Estimates, from a fitted model

# ML-estimated elastic constant C13 [gigapascals]; ML-estimated Young's modulus [gigapascals]; ML-estimated total thermal conductivity [W/(m K)]
CaMg(HfO3)2, 103 242 3.53
Re5BiO2, 117 220 11.1
Cr0.47Ir0.53O2, 193 264 14.3
AlCO3, 61 211 9.5
SmCo2Si2 (I4/mmm), 90 231 32.7
Ti4Ge(AsO4)6, 61 113 3.17
Ti1.71Al0.29, 69 135 12.2
Ir3C, 246 381 28.8
LuAs0.05P0.95O4, 113 183 8.1
Sr(HO)2, 10.4 48.4 8.1
B2CCo2Zr, 157 291 23.6
RbSc0.3La0.7O2, 35.3 112 1.92
Fe0.98Mg0.02CO3, 77 117 4.23
Ba2Zn3S5, 34.9 77 1.20
ZrZnP2, 62 133 6.3
CaIF, 13.9 36.2 2.33
EuAsS4, 23.7 38.1 1.87
Zr0.8Sm0.2Al3, 49.4 177 22.4
La2CoBiO6, 98 136 1.62
YbNb2PO9, 66 159 2.81
NiCl1.88F0.12, 12.2 39.8 3.16
ordered Hf1.5Zr0.5Cu3, 100 137 18.5
Zr0.9Hf0.1S, 90 169 13.6
LiLaO2, 63 132 2.91